Surrogate-model predictions

Within surrogate r2SCAN+rVV10, the orthorhombic Zr₃AlN(021)/face-centered cubic Ag(110) interface is found to have a work of separation of 2.57 J/m².
the CsCl-type TmTl(111)/orthorhombic TiGe₂(010) interface was studied in surrogate r2SCAN+rVV10, where its work of separation equals 2.67 J/m².
the tetragonal MnGa(001)/rhombohedral MoB₂(101̄4) interface was studied in surrogate r2SCAN+rVV10, where its work of separation equals 4.23 J/m².
Within surrogate r2SCAN+rVV10, Pm-3m CoAl(100) on Fm-3m NaCl(110) (remark: this method failed a lab check: work of separation) is found to have a work of separation of 1.07 J/m².
Within surrogate r2SCAN+rVV10, the tetragonal Ti₄O₅(100)/body-centered tetragonal In(001) interface is found to have a work of separation of 1.48 J/m².
Within surrogate r2SCAN+rVV10, R32 Ni3S2(01-12) on P21/c Pt5Se4(001) is found to have a work of separation of 1.62 J/m².
Pm-3m MgAu(110) on I4/mmm Ca4P2O(001) was studied in surrogate r2SCAN+rVV10 (remark: this method failed a lab check: work of separation), where its work of separation equals 0.95 J/m².
the hexagonal Ru(101̄1)/tetragonal Fe₂B(001) interface was studied in surrogate r2SCAN+rVV10, where its work of separation equals 5.27 J/m².